Estimates, from a fitted model

Table. ML-estimated melting point [K].
Mn2Ga2Sb4Te11: 835
Ru3 S2 Te2: 1331
Ag1 F4 Pr1: 1129
As1 Ca3 Cl6 K2 Na1: 1040
As2 Ge1 K2 S6: 760
Nb3Cu: 1665
Bi1 Br6 Rb3: 812
B4Os: 2077
Li2 S4 Si1 Zn1 (space group Pmn2₁, #31): 1262
Au1 Cr1 P1 (space group Pnma, #62): 1254
Mn2 Sn1 Zr1: 1623
Cl9 P2 Tl3 (space group P3̄m1, #164): 527
Cr2 Dy1 (space group P6₃/mmc, #194): 1562
Cl6GaNa3: 705
I7 Mo3: 756
Ag4 In1 Te3: 1002
RbTmI4: 919
F4 Fe1 Rb2: 1038
Bi4 Cu4 Hf3 (space group I4̄2m, #121): 1250
BaI3Rb: 861
Gd3Ti3CrGaCo33: 1525
Au1 Si3: 1072
Ag2 Cl12 K6 Te1: 691
Ca1 Nb1: 1345
Al1 P2: 1422
RuBi: 1295
Co2 Ga1 P1: 1367
TaCu: 1705
ClO: 157
K2MnSi8O18: 1413
Dy1 I1 Na4 O3: 1378
RuS₁.₉O₀.₀₅: 1858